| formula | space group | theory | cohesive energy of the solid [eV/atom] |
|---|---|---|---|
| Ag6SnGe2Se3S6 | #4 | ML-r2SCAN+rVV10 | 3.4 |
| Sc2HfO5 | #63 | ML-r2SCAN | 7.4 |
| CoRhPd | I4mm | ML-r2SCAN | 4.7 |
| Ba2GeY4Se10 | P42/mbc | ML-r2SCAN+rVV10 | 5.1 |
| YZr4C | #15 | ML-r2SCAN | 6.0 |
| Pd3Te | #191 | ML-r2SCAN | 3.8 |
| Y3Ni7Rh2 | #166 | ML-r2SCAN | 5.0 |
| Ni12Ge3Se2 | #119 | ML-r2SCAN+rVV10 | 4.7 |